Rough figures, taken from calculations and perturbed at random.

Within the approximate HSE approximation, the transition level above valence band (+1/0) for a Ga vacancy paired with a Zn-on-Ga antisite in IGZO (P2/m, #10, modeled as an ordered alloy) (remark: Zn_Ga–v_Ga(+1) can rearrange into a lower defect; the host may rearrange around Zn_Ga–v_Ga(+1); the host may rearrange around Zn_Ga–v_Ga(0)) takes the value about 0.70 eV.
Approximate HSE | Bᵢ migration in zircon-type hafnium orthosilicate (I4₁/amd, #141, 1- charge state) | migration barrier (along [0 1 0]) | about 1.42 eV
In the case of a PtTe₂/PtTeSe van der Waals heterostructure (remark: unreliable, as it has next to no gap; this method failed a lab check: barrier for holes), the hole barrier from the lower sheet into the upper from approximate r2SCAN+rVV10 with HSE06 band edges is about -0.95 eV.
For a system consisting of the interface of In0.25Ga0.75N on GaN(0001), the approximate HSE conduction band offset (In0.25Ga0.75N less GaN) is -0.63 eV.
The table lists the approximate HSE metastable transition level below conduction band (+3/+2) for O-site N paired with a Ga-on-Zn antisite in IGZO (P2/m, #10, modeled as an ordered alloy) as 2.2 eV.
With exchange and correlation described by approximate HSE, the migration barrier (in all three dimensions) for Pdᵢ migration in garnet Y₃Al₅O₁₂ (Ia3̄d, #230, 2+ charge state) is 1.37 eV.
For reference, the approximate HSE binding energy (positive if they attract) (v_O(0) + H_i(-1) → v_O–H_i(-1)) for a H interstitial defect paired with an O vacancy in ordered Hf₀.₅Zr₀.₅O₂ (Pc, #7, modeled as an ordered alloy) is about 0.7 eV.
[approximate HSE] The metastable transition level below conduction band (+1/0) for Bi at a substitutional site paired with As at a substitutional site in germanium is 0.6 eV.
Question: For B in Al at 600 K, what is the free energy of segregation to grain boundaries in approximate r²SCAN? Answer: about -0.62 eV.
For B substituting for Si in plane 4 (site 1, 4 Si neighbors) at the a-Co₀.₅₀Si₀.₅₀/Si interface, sample 3, the segregation energy from the bulk at the approximate HSE06 + spin-orbit coupling level of theory is about -0.5 eV.
